Au1 Be1 Cl3 Rb2 (space group P1) by ML-r2SCAN+rVV10 -> vibrational contribution to the free energy at 1000 K -480 meV/atom
Co4 Ni1 Te8 V1 (space group C2/c) by ML-DFT (r2SCAN) -> vibrational contribution to the free energy at 1000 K -426 meV/atom
Ba2 P4 Si1 Ti1 (space group I-42d) by ML-r2SCAN+rVV10 -> vibrational contribution to the free energy at 1000 K -355 meV/atom
C2 Ta2 Ti4 V1 (space group R-3m) by ML-DFT (r2SCAN) -> vibrational contribution to the free energy at 1000 K -276 meV/atom
VGeO(PO4)2 (space group P4) by ML-r2SCAN+U -> vibrational contribution to the free energy at 1000 K -137 meV/atom
Pd7 Ti6 Zn16 (space group P6/mmm) by ML-DFT (r2SCAN) -> vibrational contribution to the free energy at 1000 K -411 meV/atom
Ga2 Hg3 Se6 (space group R3) by ML-r2SCAN+rVV10 -> vibrational contribution to the free energy at 1000 K -506 meV/atom
In3 Li7 Sc14 Sr5 (space group I4/mmm) by ML-DFT (r2SCAN) -> vibrational contribution to the free energy at 1000 K -410 meV/atom
I1 La2 Nd1 O8 Sn2 (space group Pnma) by ML-DFT (r2SCAN) -> vibrational contribution to the free energy at 1000 K -281 meV/atom
Bi1 O6 Sb1 Zn2 (space group R3) by ML-DFT (r2SCAN) -> vibrational contribution to the free energy at 1000 K -265 meV/atom
sodium selenate (space group Fddd) by ML-DFT (r2SCAN) -> vibrational contribution to the free energy at 1000 K -259 meV/atom
Sr2Mg2GeSn (space group Cm) by ML-DFT (r2SCAN) -> vibrational contribution to the free energy at 1000 K -447 meV/atom